A fitted model's guesses for real and hypothetical materials (not simulated directly):

Ca3Al3In3Ag4 (No. 148) | ML-r2SCAN meta-GGA | Young's modulus: 69 GPa
Mg3MnO4 (No. 13) | ML-r2SCAN meta-GGA | highest longitudinal phonon frequency at gamma: 670 cm-1